Surrogate-model predictions for possibly hypothetical materials (not simulated directly):

ML-r2SCAN run on Ag₃₂Ni₁₄Mg₂SrBa₇ [I-4m2] finished: elastic constant C13 = 52 GPa
ML-r2SCAN run on TiAgLa₂S₅ [P-1] finished: elastic constant C13 = 49 GPa
ML-r²SCAN+rVV10 run on TcAgO₄ [I4₁/a] finished: elastic constant C13 = 45 GPa
ML-r²SCAN+rVV10 run on ZnSbAs [P3m1] finished: elastic constant C13 = 36 GPa
ML-r2SCAN run on Nb₃Bi₇O₁₈ [C2/m] finished: elastic constant C13 = 57 GPa
ML-r2SCAN run on Nb₂TaBa₃Ge₆N₁₅ [Pm] finished: elastic constant C13 = 70 GPa
ML-r²SCAN+U run on SbMnGaO5 [Pbam] finished: elastic constant C13 = 126 GPa
ML-r2SCAN run on Au₂Cu₂₂CaSr [C2/m] finished: elastic constant C13 = 85 GPa
ML-r2SCAN run on Y2RhCu3Sn4 [P-4m2] finished: elastic constant C13 = 86 GPa
ML-r2SCAN run on GaAg₂Y₃ [P-3m1] finished: elastic constant C13 = 44 GPa
ML-r2SCAN run on Y3AlGa3 [P-42m] finished: elastic constant C13 = 41 GPa
ML-r2SCAN run on Al₈Pt₆La [P2₁/m] finished: elastic constant C13 = 112 GPa
ML-r²SCAN+rVV10 run on Sc₃AsSe₆ [Cmc2₁] finished: elastic constant C13 = 35 GPa
ML-r2SCAN run on AuCu₃BaTe₂ [P4/nmm] finished: elastic constant C13 = 45 GPa
ML-r2SCAN run on LuO₂H₂F [P-1] finished: elastic constant C13 = 54 GPa
ML-r2SCAN run on BiNbLa₂O₇ [P-1] finished: elastic constant C13 = 82 GPa